* amorphous Ho0.7Sm0.3O1.5 on SiGe: ML-r2SCAN with hybrid band edges (remark: a learned potential made the glass; this method failed a lab check; 4f levels left out) electron barrier 1.9 eV